In$_{3}$B$_{5}$O$_{12}$ [Ia$\bar{3}$d, cubic] / ML-r²SCAN with spin–orbit coupling / r2SCAN gap with the coupling 3.6 eV
Tl2Sn2Se3 [C2/c] / ML-r²SCAN+rVV10 / transverse sound speed 1.3 km/s
SnW2O8 [P2/c] / ML-r2SCAN / longitudinal sound speed 5.1 km/s
La$_{6}$NiCl$_{10}$ [P$\bar{1}$, triclinic] / ML-r²SCAN+rVV10 / largest spin moment within a sphere 0.2 μB
iron(III) oxybromide (FeOBr) [Pmmn, orthorhombic] / ML-r²SCAN+U+rVV10 shifted to the HSE06 gap / predicted onset above band gap 0.24 eV
CrH$_{2}$P$_{3}$O$_{10}$ [P2$_{1}$/c, monoclinic] / ML-r²SCAN+U / predicted gap slope with log volume -1.6 eV
SrCa$_{3}$BeS$_{6}$ [R3, rhombohedral] / ML-r2SCAN / mean longitudinal polar phonon 36 meV
C2H8ClN5O [P-1] / ML-r²SCAN+rVV10 shifted to the HSE06 gap / Abbe number 42